Estimates from a network trained on simulations for materials that may not exist (not simulated directly).

When the (10-10) facet of Y2CTe (#194) is calculated with ML-r2SCAN+rVV10, the work function φ is 3.97 eV. When a native Sb interstitial (Sb_i) in ordered Ga0.5Al0.5Sb (#122) is calculated with ML-r2SCAN+rVV10 with HSE06 band edges (remark: further charges may be stable), the trap level Et − Ev (+/0) is 0.42 eV. We ran ML-r²SCAN on Bi3HgYRb2O8 (#136) and found that its formation energy per atom is -1.66 eV per atom. When a TaC(100) contact to monolayer BiOCl is calculated with ML-r2SCAN+rVV10, the Wad (unrelaxed) is 0.48 J/m^2. When Nd on Be's site in Be4OS3 (Pmn21) is calculated with ML-r2SCAN with HSE06 band edges (remark: further charges may be stable; 4f levels left out), the trap level Et − Ev (+/0) is 3.87 eV. When the Si0.65625Ge0.34375–Ge heterointerface, pseudomorphic on Si0.75Ge0.25(001) is calculated with ML-HSE06 with spin–orbit coupling (remark: this method failed a lab check), the hole barrier from Si0.65625Ge0.34375 into Ge is -0.70 eV. We ran ML-r²SCAN on Al3Ti on amorphous SiO2 (remark: a learned potential made the glass) and found that its W_sep (unrelaxed) is 0.80 J/m^2. When the (010) facet of C8H14O4 (#1) is calculated with ML-r²SCAN, the VBM depth below vacuum is 5.99 eV. We ran ML-HSE06 on the (001) facet of C22H14BrN3 (#9) (from the bulk band edges) and found that its VBM depth below vacuum is 5.59 eV. We ran ML-HSE06 on CeMnI6 (#162) and found that its predicted band gap is 1.40 eV. We ran ML-r²SCAN on the (100) facet of Rh3Ni4 (#6) and found that its surface energy σ is 2.27 J/m^2. When monolayer BiOBr on Cr(100) is calculated with ML-r2SCAN+rVV10 with HSE06 band edges (remark: this method failed a lab check), the Schottky barrier to the conduction band is -0.69 eV. We ran ML-r²SCAN on Ga2Ca5N4 (#64) and found that its formation energy per atom is -0.93 eV per atom. We ran ML-r²SCAN on CaGa2Se4 (calcium selenogallate) (#97) (temperature: 300) and found that its average lattice thermal conductivity κL at room temperature without isotope scattering (Boltzmann transport equation, r2SCAN) is 1.92 W m-1 K-1. When IrCs2OCl5 (#63) is calculated with ML-r2SCAN+rVV10 and HSE06, the low-frequency dielectric constant is 5.61. When CaMoRb2O6 (#71) is calculated with ML-r2SCAN+U, the hole eff. mass is 4.4 m_e. We ran ML-r²SCAN on the (112) facet of TiBi2O5 (#62) (from the bulk band edges) and found that its VBM depth below vacuum is 6.13 eV. We ran ML-r2SCAN+U on Na5W14O44 (P-1) and found that its formation energy per atom is -2.23 eV per atom. We ran ML-r²SCAN on the (131) facet of Th5NiN4 (#63) and found that its work function φ is 2.42 eV. We ran ML-HSE06, on the structure from r2SCAN+rVV10 on ULi5S5 (#12) and found that its ε∞ (HSE06) is 4.88. We ran ML-r²SCAN on Zn2Au2NiY (#164) and found that its bulk modulus B is 113 GPa. When CdGa/a-ZrO2 is calculated with ML-r²SCAN (remark: a learned potential made the glass), the W_sep (unrelaxed) is 0.65 J/m^2. When V2B2C (R-3m) is calculated with ML-PBEsol, the ρ(300 K) is 11.0 μΩ·cm. We ran ML-r2SCAN+rVV10 on the (011) facet of ZnAcCsSe3 (#63) and found that its VBM depth below vacuum is 5.03 eV.